# Properties predicted by machine learning for real and hypothetical materials

With ML-r2SCAN shifted to the HSE06 gap, we obtain for Ca6Au(CN2)2N3 [No. 18] a long-wavelength limit of the optical refractive index n∞ of 2.3.
Calculations on indium yttrium chloride (In2YCl6) [No. 136] with ML-r2SCAN+rVV10 shifted to the HSE06 gap yield a long-wavelength limit of the optical refractive index n∞ of 2.0.
With ML-r2SCAN shifted to the HSE06 gap, we obtain for La3HfO2N3 [No. 42] a long-wavelength limit of the optical refractive index n∞ of 2.5.
With ML-r2SCAN+rVV10 shifted to the HSE06 gap, we obtain for TlCeP2Se6 [No. 92] a long-wavelength limit of the optical refractive index n∞ of 2.5.
Calculations on BaAsBSe4 [No. 11] with ML-r2SCAN+rVV10 shifted to the HSE06 gap yield a long-wavelength limit of the optical refractive index n∞ of 2.7.
Calculations on LiAlP2Te6 [No. 43] with ML-r2SCAN+rVV10 shifted to the HSE06 gap yield a long-wavelength limit of the optical refractive index n∞ of 3.0.
Calculations on Sr8Ca3MgIn8P16 [P-1] with ML-r2SCAN+rVV10 shifted to the HSE06 gap yield a long-wavelength limit of the optical refractive index n∞ of 2.9.
Calculations on K3TeO4F [No. 215] with ML-r2SCAN shifted to the HSE06 gap yield a long-wavelength limit of the optical refractive index n∞ of 1.55.
Calculations on Tl2Ag3Ge5Au5F30 [No. 12] with ML-r2SCAN shifted to the HSE06 gap yield a long-wavelength limit of the optical refractive index n∞ of 1.7.
With ML-r2SCAN shifted to the HSE06 gap + spin-orbit coupling, we obtain for SrAu2SiTe4 [No. 23] a long-wavelength limit of the optical refractive index n∞ of 3.1.
Calculations on silver tin indium selenide (AgSn2InSe4) [No. 121] with ML-r2SCAN+rVV10 shifted to the HSE06 gap yield a long-wavelength limit of the optical refractive index n∞ of 3.3.
With ML-r2SCAN shifted to the HSE06 gap, we obtain for erbium tantalum oxide (ErTaO4) [No. 88] a long-wavelength limit of the optical refractive index n∞ of 2.0.
Calculations on zinc scandium indium sulfide (ZnScInS3) [No. 146] with ML-r2SCAN+rVV10 shifted to the HSE06 gap yield a long-wavelength limit of the optical refractive index n∞ of 2.7.
With ML-r2SCAN+rVV10 shifted to the HSE06 gap, we obtain for Ca5Ge3S11 [No. 2] a long-wavelength limit of the optical refractive index n∞ of 2.2.
Calculations on potassium protactinium sulfide (K2PaS4) [No. 66] with ML-r2SCAN+rVV10 shifted to the HSE06 gap yield a long-wavelength limit of the optical refractive index n∞ of 2.3.
Calculations on Sr3Cr2TiO9 [C2] with ML-r2SCAN+U shifted to the HSE06 gap yield a long-wavelength limit of the optical refractive index n∞ of 2.5.